Estimates for ideal, clean interfaces

Crystal; Functional; Remark; Work of separation [J m-2]
β′-NbRu(101) on a TiSi2-type RuAl2(111) substrate; surrogate r2SCAN+rVV10; this method failed a lab check: work of separation; 3.5
Ir(111) deposited on YB6(111); surrogate r2SCAN+rVV10; this method has passed no lab check, and failed one on pairs that react; 3.5
antiperovskite Ti3AlN(100) on a cubic SrPd2(111) substrate; surrogate r2SCAN+rVV10; -; 2.1
Fm-3m ScSe(100) on F-43m SiGe(110); surrogate r2SCAN+rVV10; this method failed a lab check: work of separation; 1.7
P3221 SiO2(10-10) on Pnma LaRhO3(110); surrogate r2SCAN+rVV10; -; 2.6
Ir(001) deposited on diamond-type C(111); surrogate r2SCAN+rVV10; this method failed its lab check; 2.9
cubic TaN(100) on an α-Li3N(11-20) substrate; surrogate r2SCAN+rVV10; this method failed a lab check: work of separation; 2.4
orthorhombic Ti9Se2(100) on an orthorhombic Pt2Ge3(100) substrate; surrogate r2SCAN+rVV10; -; 4.1